Approximate values from a learned model for known or invented materials (not simulated directly).

At the ML-r²SCAN level, double perovskite strontium yttrium tantalate shows an average LO phonon energy of 69.6 meV.
At the ML-r²SCAN level, KGaH2 in Pnma shows an average LO phonon energy of 44.0 meV.
At the ML-r²SCAN level, Bi4Ge3O12 in I-43d shows an average LO phonon energy of 52.7 meV.
According to ML-r2SCAN+rVV10 and r2SCAN, LiBaSb in P-6m2 has an average LO phonon energy of 17.6 meV.
According to ML-r²SCAN, Cs2SeF6 in P-3m1 has an average LO phonon energy of 31.0 meV.
According to ML-r2SCAN+rVV10 and r2SCAN, Ag2InGaSe4 in I-4 has an average LO phonon energy of 24.6 meV.
At the ML-r²SCAN level, K10Na15Lu2Tl3O20 in P21/c shows an average LO phonon energy of 44.0 meV.
According to ML-r2SCAN+rVV10 and r2SCAN, SrCaBeP2 in P42/nmc has an average LO phonon energy of 37.3 meV.
According to ML-r²SCAN, Ta2Ir2InSb in I-42d has an average LO phonon energy of 28.5 meV.
At the ML-r2SCAN+rVV10 and r2SCAN level, Ba2MgAs2 in Ibam shows an average LO phonon energy of 20.2 meV.
At the ML-r2SCAN+rVV10 and r2SCAN level, Li3NbSe4 in Cmmm shows an average LO phonon energy of 30.5 meV.
According to ML-r²SCAN, SrPr8Ni3O16 in Pnma has an average LO phonon energy of 55.5 meV.
At the ML-r²SCAN level, Zn2P2Se7 in C2/m shows an average LO phonon energy of 22.6 meV.
At the ML-r²SCAN level, Na3B3S2O4 in I-42d shows an average LO phonon energy of 45.5 meV.
According to ML-r²SCAN, Ba3Mn2O8 in Ccce has an average LO phonon energy of 34.7 meV.
According to ML-r²SCAN, yttrium hydroxide in P63/m has an average LO phonon energy of 64.8 meV.
According to ML-r²SCAN, YSn2O3Cl in Aea2 has an average LO phonon energy of 44.0 meV.
According to ML-r²SCAN, CuInSiS4 in I-4 has an average LO phonon energy of 33.0 meV.
According to ML-r2SCAN+rVV10 and r2SCAN, Na6SBr4 in P4/mnc has an average LO phonon energy of 25.9 meV.
According to ML-r2SCAN+rVV10 and r2SCAN, Sr7CaBe4As8 in Aea2 has an average LO phonon energy of 25.7 meV.
According to ML-r²SCAN, AlRhO3 in R3m has an average LO phonon energy of 87.7 meV.
According to ML-r²SCAN, Bi2TeS3O3 in P422 has an average LO phonon energy of 32.8 meV.
According to ML-r²SCAN, Ca3Y2O5F2 in I4/mmm has an average LO phonon energy of 52.2 meV.
At the ML-r2SCAN+rVV10 and r2SCAN level, C14H19NO4 in P-1 shows an average LO phonon energy of 48.9 meV.
According to ML-r²SCAN, Ca3SO6 in R-3 has an average LO phonon energy of 76.8 meV.
According to ML-r²SCAN, Sc3InO6 in R-3 has an average LO phonon energy of 81.4 meV.
According to ML-r2SCAN+rVV10 and r2SCAN, Ba2Mg4AlIn2Bi3Se15 in P3 has an average LO phonon energy of 19.3 meV.
At the ML-r2SCAN+rVV10 and r2SCAN level, CuInSnSe4 in P-1 shows an average LO phonon energy of 19.8 meV.
At the ML-r2SCAN+rVV10 and r2SCAN level, LiCeNp2Ag2Se6 in Imm2 shows an average LO phonon energy of 22.3 meV.
At the ML-r2SCAN+rVV10 and r2SCAN level, HgAl2Te4 in I-4 shows an average LO phonon energy of 19.1 meV.
According to ML-r²SCAN, U(P2S6)2 in I41/a has an average LO phonon energy of 32.3 meV.